Fm-3m ZrB12(110) on Pbam Bi2Al4O9(001) / ML-r2SCAN+rVV10 with HSE06 band edges (remark: this method failed a lab check) / n-type barrier height: 1.23 eV